- FeTi2NbO8 (Amm2), at 300 K: ML-r2SCAN+U kL (no isotope scattering) 5.5 W/(m·K)
- a-B0.82Si0.18O1.59: ML-r2SCAN+rVV10 (remark: a learned potential made the glass) elastic modulus (E) 31.6 GPa
- Ga4SiC4 (Pnma), temperature: 300: ML-r2SCAN+rVV10 Tr(κL)/3 of the isotopically pure material at room temperature (BTE, r2SCAN functional) 11.8 W/(m·K)
- CuCaO4 (I-4): ML-DFT (r2SCAN) predicted energy gap 0.34 eV
- AuMo/amorphous Al2O3 interface: ML-DFT (r2SCAN) (remark: a learned potential made the glass) work per unit area to separate the interface without relaxation 0.87 J/m^2
- AgTe2Se (I4/mmm): ML-DFT (r2SCAN) predicted energy gap 0.00 eV
- Cu2ZnTiTe4 (I-4): ML-hybrid DFT (HSE06) predicted energy gap 1.15 eV
- GaAs/In0.625Al0.1875Ga0.1875As grown on InP(001): ML-HSE06 + SOC (remark: this method failed a lab check) VBO (GaAs − In0.625Al0.1875Ga0.1875As) 0.24 eV
- Zr on amorphous Al2O3 with 4.5 O/nm² between them: ML-DFT (r2SCAN) (remark: a learned potential made the glass) work per unit area to separate the interface without relaxation 2.91 J/m^2
- LiMn3As2Te6 (R-3m): ML-DFT (r2SCAN) formation energy per atom -0.40 eV per atom
- a-As0.14Sb0.13Se0.73: ML-r2SCAN+rVV10 (remark: a learned potential made the glass) formation energy -0.03 eV per atom
- CaY2Mo9 (R-3m): ML-DFT (r2SCAN) Drude plasma energy ħΩ_p 4.06 eV